crystal  theory  remark  modulus of elasticity [GPa]
amorphous Si51Al27Ta13Ca9 oxynitride with 50% N  ML-r2SCAN+rVV10  a learned potential made the glass  151
amorphous Si20.2Zr12.7B6.7O29N31.4  ML-r2SCAN+rVV10  a learned potential made the glass  132
amorphous Si0.362C0.34N0.298:H (6 at.% H, 2.686 g/cm3)  ML-r2SCAN+rVV10  a learned potential made the glass  231
(MgO)0.662(La2O3)0.274(SiO2)0.064 glass  ML-r2SCAN+rVV10  a learned potential made the glass  95
amorphous cobalt-iron-phosphorus (41 at.% Co, 28 at.% Fe and 31 at.% P)  ML-r²SCAN  a learned potential made the glass; the modulus is about 15% above a fully relaxed glass's  169
amorphous Ni46Hf41Bi13 oxide  ML-r2SCAN+rVV10  a learned potential made the glass  111
amorphous Si76Al17P7 oxide  ML-r2SCAN+rVV10  a learned potential made the glass  70
amorphous Si27.6Zn7.5B6.7O29.1N29.1  ML-r2SCAN+rVV10  a learned potential made the glass  128
amorphous Ge43Si16Te29S12  ML-r2SCAN+rVV10  a learned potential made the glass  40
amorphous Zr25.3Mg12.9La6.2O21.1N34.5  ML-r2SCAN+rVV10  a learned potential made the glass  123
amorphous H53Sc26Al21 oxide  ML-r2SCAN+rVV10  a learned potential made the glass  94
amorphous Si28.6Li3.8Nb2.4O65.2  ML-r2SCAN+rVV10  a learned potential made the glass  63
amorphous Hf67Ta19Zr7Al7 oxide  ML-r2SCAN+rVV10  a learned potential made the glass  140
amorphous Hf50K18Ta16Ti16 oxide  ML-r2SCAN+rVV10  a learned potential made the glass  100
amorphous indium-tellurium-selenium (18 at.% In, 10 at.% Te and 72 at.% Se)  ML-r2SCAN+rVV10  a learned potential made the glass  21
amorphous Ga56Sb29Sn15 oxide  ML-r2SCAN+rVV10  a learned potential made the glass  117
amorphous hafnium-phosphorus-carbon (21 at.% Hf, 15 at.% P and 64 at.% C, 2.982 g/cm3)  ML-r2SCAN+rVV10  a learned potential made the glass  330
amorphous Ga20.2Ge8.4Sn8.1O63.3  ML-r2SCAN+rVV10  a learned potential made the glass  109
amorphous Lu37.6Ge2O60.4  ML-r2SCAN+rVV10  a learned potential made the glass  119
amorphous Si29.6Ga8.3O42.8N19.2  ML-r2SCAN+rVV10  a learned potential made the glass  115
amorphous Si41Ba33B26 oxynitride with 19% N  ML-r2SCAN+rVV10  a learned potential made the glass  53
amorphous IZO (Zn:In = 82:18)  ML-r2SCAN+rVV10  a learned potential made the glass  93
amorphous Sr26.1Si16O58  ML-r2SCAN+rVV10  a learned potential made the glass  62
amorphous Ga23.6Sn10.7P2.6O63.2  ML-r2SCAN+rVV10  a learned potential made the glass  117